Estimated by a model fitted to DFT

With estimated r²SCAN+rVV10, we obtain for P-4m2 InGaAs2(100) [zincblende (110)] on P42/nmc HgI2(001) a work of separation of 0.21 J/m².
Calculations on Pm-3m FeCo(110) with a Pnma IrSi(101) overlayer with estimated r²SCAN+rVV10 yield a work of separation of 4.06 J/m².